# Learned estimates of DFT results

ML-r2SCAN predicts that Sm3As3Pd2Ru3O6 [Pm] (remark: 4f moments left out) has a Curie–Weiss θ of 29 K.